# Neural-network predictions

Formula  Functional  Remark  Effective metal work function [eV]
Ag3Hf/SiO2 interface  ML-r²SCAN  a learned potential made the glass; this method failed a lab check  3.89
CoSc/ZrO2 interface  ML-r²SCAN  a learned potential made the glass; this method failed a lab check  3.62
Nb3W on amorphous HfSiO4  ML-r²SCAN  a learned potential made the glass; this method failed a lab check  4.09
ReOs/Al2O3 interface  ML-r²SCAN  a learned potential made the glass; this method failed a lab check  4.48
La/Al2O3 interface, with 2 O/nm² at the interface  ML-r²SCAN  a learned potential made the glass; this method failed a lab check  3.36
CoIn/HfO2 interface  ML-r²SCAN  a learned potential made the glass; this method failed a lab check  4.01
crystalline HfTaC2 on amorphous HfO2  ML-r²SCAN  a learned potential made the glass; this method failed a lab check  3.87
largely disordered BeZn/HfO2 interface, with 4.5 O/nm² at the interface  ML-r²SCAN  a learned potential made the glass; this method failed a lab check  3.74
crystalline Hf3Lu/Al2O3 interface  ML-r²SCAN  a learned potential made the glass; this method failed a lab check  3.49
crystalline TaYN2/HfSiO4 interface, with 7 O/nm² at the interface  ML-r²SCAN  a learned potential made the glass; this method failed a lab check  4.21
AlMg/Al2O3 interface  ML-r²SCAN  a learned potential made the glass; this method failed a lab check  3.46
TiZn/HfO2 interface  ML-r²SCAN  a learned potential made the glass; this method failed a lab check  3.69
AlSi on amorphous HfO2 with 7 O/nm² between them  ML-r²SCAN  a learned potential made the glass; this method failed a lab check  3.59
AuTi/SiO2 interface  ML-r²SCAN  a learned potential made the glass; this method failed a lab check  4.13
crystalline HfBeN2/HfO2 interface, with 2 O/nm² at the interface  ML-r²SCAN  a learned potential made the glass; this method failed a lab check  4.09
BeHf/SiO2 interface  ML-r²SCAN  a learned potential made the glass; this method failed a lab check  3.71
largely disordered CrHf/ZrO2 interface, with 2 O/nm² at the interface  ML-r²SCAN  a learned potential made the glass; this method failed a lab check  3.52
AgPd on amorphous HfO2  ML-r²SCAN  a learned potential made the glass; this method failed a lab check  4.48
MnPt/ZrO2 interface, with 2 O/nm² at the interface  ML-r²SCAN  a learned potential made the glass; this method failed a lab check  4.75
TiW/Al2O3 interface, with 2 O/nm² at the interface  ML-r²SCAN  a learned potential made the glass; this method failed a lab check  3.88
Pt3Os/Al2O3 interface, with 7 O/nm² at the interface  ML-r²SCAN  a learned potential made the glass; this method failed a lab check  6.46
Zr3Si on amorphous HfO2 with 4.5 O/nm² between them  ML-r²SCAN  a learned potential made the glass; this method failed a lab check  3.61
Ir3Ta/ZrO2 interface, with 7 O/nm² at the interface  ML-r²SCAN  a learned potential made the glass; this method failed a lab check  5.16
Tc3Si/Al2O3 interface  ML-r²SCAN  a learned potential made the glass; this method failed a lab check  4.24